{"compound": "Zn0.1875Cd0.8125Se/CdS0.4375Se0.5625 on GaAs(001)", "method": "ML-HSE06 + spin-orbit coupling", "remark": "this method failed a lab check", "conduction-band edge of CdS0.4375Se0.5625 above that of Zn0.1875Cd0.8125Se [eV]": -0.1}
{"compound": "junction between GaP and GaAs, pseudomorphic on GaAs(001)", "method": "ML-HSE06 + spin-orbit coupling", "remark": "this method failed a lab check", "conduction-band edge of GaAs above that of GaP [eV]": 0.0}
{"compound": "junction between GaSb and Al0.625Ga0.375As0.25Sb0.75, pseudomorphic on In0.25Al0.75Sb(001)", "method": "ML-HSE06 + spin-orbit coupling", "remark": "this method failed a lab check", "conduction-band edge of Al0.625Ga0.375As0.25Sb0.75 above that of GaSb [eV]": 0.4}
{"compound": "junction between InAs and InAlAs (In fraction 0.375), pseudomorphic on InP(110)", "method": "ML-HSE06 + spin-orbit coupling", "remark": "this method failed a lab check", "conduction-band edge of In0.375Al0.625As above that of InAs [eV]": 0.7}
{"compound": "junction between In0.625Al0.375As0.3125P0.6875 and GaAsSb (Sb fraction 0.1875), pseudomorphic on In0.4375Ga0.5625As(001)", "method": "ML-HSE06 + spin-orbit coupling", "remark": "this method failed a lab check", "conduction-band edge of GaAs0.8125Sb0.1875 above that of In0.625Al0.375As0.3125P0.6875 [eV]": -0.4}
{"compound": "junction between CdMgSe (Cd fraction 0.875) and InGaSb (In fraction 0.0625), pseudomorphic on Zn0.375Cd0.625Se(001)", "method": "ML-HSE06 + spin-orbit coupling", "remark": "this method failed a lab check", "conduction-band edge of In0.0625Ga0.9375Sb above that of Cd0.875Mg0.125Se [eV]": 0.7}
{"compound": "junction between ZnMgSe (Zn fraction 0.5625) and In0.5Al0.375Ga0.125P, pseudomorphic on GaAs(110)", "method": "ML-HSE06 + spin-orbit coupling", "remark": "this method failed a lab check", "conduction-band edge of In0.5Al0.375Ga0.125P above that of Zn0.5625Mg0.4375Se [eV]": 0.0}
{"compound": "junction between Al0.125Ga0.875As0.5625Sb0.4375 and AlAs, pseudomorphic on GaAs(001)", "method": "ML-HSE06 + spin-orbit coupling", "remark": "this method failed a lab check", "conduction-band edge of AlAs above that of Al0.125Ga0.875As0.5625Sb0.4375 [eV]": -0.2}
{"compound": "In0.25Ga0.75As/In0.375Ga0.625As0.25P0.75 on GaAs(001)", "method": "ML-HSE06 + spin-orbit coupling", "remark": "this method failed a lab check", "conduction-band edge of In0.375Ga0.625As0.25P0.75 above that of In0.25Ga0.75As [eV]": 0.3}
{"compound": "junction between InAs and InGaSb (In fraction 0.1875), pseudomorphic on In0.375Ga0.625Sb(001)", "method": "ML-HSE06 + spin-orbit coupling", "remark": "this method failed a lab check", "conduction-band edge of In0.1875Ga0.8125Sb above that of InAs [eV]": 0.7}
{"compound": "junction between GaP and In0.4375Al0.25Ga0.3125P, pseudomorphic on GaSb(110)", "method": "ML-HSE06 + spin-orbit coupling", "remark": "this method failed a lab check", "conduction-band edge of In0.4375Al0.25Ga0.3125P above that of GaP [eV]": 0.3}
{"compound": "In0.5Ga0.5As/AlAs on InP(001)", "method": "ML-HSE06 + spin-orbit coupling", "remark": "this method failed a lab check", "conduction-band edge of AlAs above that of In0.5Ga0.5As [eV]": 0.6}
{"compound": "junction between InN and AlGaN (Al fraction 0.4375), pseudomorphic on Mg0.1875Zn0.8125O(0001)", "method": "ML-HSE06 + spin-orbit coupling", "remark": "this method failed a lab check", "conduction-band edge of Al0.4375Ga0.5625N above that of InN [eV]": 1.7}
{"compound": "junction between InGaAs (In fraction 0.4375) and InAlP (In fraction 0.6875), pseudomorphic on AlAs0.5625Sb0.4375(001)", "method": "ML-HSE06 + spin-orbit coupling", "remark": "this method failed a lab check", "conduction-band edge of In0.6875Al0.3125P above that of In0.4375Ga0.5625As [eV]": 0.7}
{"compound": "junction between Al0.0625Ga0.9375As0.4375Sb0.5625 and In0.625Al0.25Ga0.125As0.8125P0.1875, pseudomorphic on InP(001)", "method": "ML-HSE06 + spin-orbit coupling", "remark": "this method failed a lab check", "conduction-band edge of In0.625Al0.25Ga0.125As0.8125P0.1875 above that of Al0.0625Ga0.9375As0.4375Sb0.5625 [eV]": -0.3}
{"compound": "junction between AlGaAs (Al fraction 0.125) and GaPSb (Sb fraction 0.875), pseudomorphic on InP(001)", "method": "ML-HSE06 + spin-orbit coupling", "remark": "this method failed a lab check", "conduction-band edge of GaP0.125Sb0.875 above that of Al0.125Ga0.875As [eV]": 0.5}
{"compound": "junction between GaN and InGaN (In fraction 0.1875), pseudomorphic on Al0.1875Ga0.8125N(0001)", "method": "ML-HSE06 + spin-orbit coupling", "remark": "this method failed a lab check", "conduction-band edge of In0.1875Ga0.8125N above that of GaN [eV]": -0.5}
{"compound": "junction between MgSSe (Se fraction 0.4375) and HgMgS (Hg fraction 0.0625), pseudomorphic on GaAs(001)", "method": "ML-HSE06 + spin-orbit coupling", "remark": "this method failed a lab check", "conduction-band edge of Hg0.0625Mg0.9375S above that of MgS0.5625Se0.4375 [eV]": -0.4}
{"compound": "junction between GeSn (Sn fraction 0.125) and SiGe (Ge fraction 0.40625), pseudomorphic on MgS0.625Se0.375(110)", "method": "ML-HSE06 + spin-orbit coupling", "remark": "this method failed a lab check", "conduction-band edge of Si0.59375Ge0.40625 above that of Ge0.875Sn0.125 [eV]": -0.1}
{"compound": "AlP0.25Sb0.75/InAs on Si0.21875Ge0.78125(001)", "method": "ML-HSE06 + spin-orbit coupling", "remark": "this method failed a lab check", "conduction-band edge of InAs above that of AlP0.25Sb0.75 [eV]": -0.6}
{"compound": "junction between GaAs and GaAsSb (Sb fraction 0.625), pseudomorphic on GaAs(001)", "method": "ML-HSE06 + spin-orbit coupling", "remark": "this method failed a lab check", "conduction-band edge of GaAs0.375Sb0.625 above that of GaAs [eV]": 0.2}
{"compound": "junction between In0.9375Al0.0625As0.9375Sb0.0625 and MgSTe (Te fraction 0.625), pseudomorphic on GaSb(001)", "method": "ML-HSE06 + spin-orbit coupling", "remark": "this method failed a lab check", "conduction-band edge of MgS0.375Te0.625 above that of In0.9375Al0.0625As0.9375Sb0.0625 [eV]": 1.5}
{"compound": "junction between InGaAs (In fraction 0.125) and InGaP (In fraction 0.6875), pseudomorphic on In0.3125Al0.6875As(001)", "method": "ML-HSE06 + spin-orbit coupling", "remark": "this method failed a lab check", "conduction-band edge of In0.6875Ga0.3125P above that of In0.125Ga0.875As [eV]": 0.2}
{"compound": "junction between InGaN (In fraction 0.25) and In0.125Al0.3125Ga0.5625N, pseudomorphic on Al0.1875Ga0.8125N(0001)", "method": "ML-HSE06 + spin-orbit coupling", "remark": "this method failed a lab check", "conduction-band edge of In0.125Al0.3125Ga0.5625N above that of In0.25Ga0.75N [eV]": 0.7}